These calculated values have been blurred a little, so none is exact

According to approximate HSE06, carbon at an oxygen site in Hf0.5Zr0.5O2 in hafnia's polar orthorhombic form, with Hf and Zr in alternate (001) planes has a ε(+2/-2) referenced to the valence band edge of 2.53 eV.

At the approximate HSE06 level, a complex of one Si atom in place of a host C atom and S on the C sublattice at nearest-neighbour separation in 4H-SiC shows a thermodynamic charge transition level (+1/0) from the valence band of 2.89 eV.